# Estimates from a network trained on simulations for real and hypothetical materials

Task: estimate the ML-r²SCAN result for lithium cyanide (space group Pmmn, orthorhombic).
Answer: effective mass of electrons 1.17 m₀

Q: What does ML-r²SCAN+rVV10 with HSE06 band edges give for Pr (0001) on Zn2SnO4 (010) [spinel (110)] (remark: this method failed a lab check; 4f levels left out)?
A: The ΦBn is -0.23 eV.

Task: estimate the ML-r²SCAN+rVV10 with HSE06 band edges result for the La2SiO5 (100)–NiAl (110) interface.
Answer: ΦBn 2.45 eV

Q: What does ML-r²SCAN give for glassy Se64Ge17Si12Te7 (remark: a learned potential made the glass)?
A: The DC dielectric constant is 7.7.

Task: estimate the ML-r²SCAN+rVV10 result for glassy Te46Si32Ga22 (remark: a learned potential made the glass).
Answer: energy of formation ΔEf -0.05 eV/atom

Task: estimate the ML-HSE06 result for antisite sulfur on the vanadium sublattice in Cu2Zn2V2KCsS8 (space group C2/m, monoclinic) (remark: further charges may be stable).
Answer: acceptor level (0/1-) above Ev 0.97 eV

Task: estimate the ML-r²SCAN+rVV10 result for Cd3MgS4 (space group I-42m, tetragonal) (temperature: 300).
Answer: average lattice thermal conductivity κL at room temperature without isotope scattering (Boltzmann transport equation, r2SCAN) 7.4 W/(m K)

Task: estimate the ML-r²SCAN+rVV10 result for glassy Hf0.88Ti0.12O2 (remark: a learned potential made the glass).
Answer: mass density ρm 8.91 g/cm³

Task: estimate the ML-r²SCAN result for the Rh2Pd2Fe2CrNb3(20-1) surface (space group C2/c, monoclinic).
Answer: workfunction 4.25 eV

Q: What does ML-r²SCAN give for Ga6RuMg2 (space group P6/mmm, hexagonal)?
A: The plasma frequency is 5.04 eV.

Q: What does ML-r²SCAN give for the (0001) surface of Cs3KOs2O8 (space group P-3m1)?
A: The valence band maximum below the vacuum level is 2.93 eV.

Q: What does ML-r²SCAN give for Zn2IrRh (space group Cm, monoclinic)?
A: The compression modulus is 205 GPa.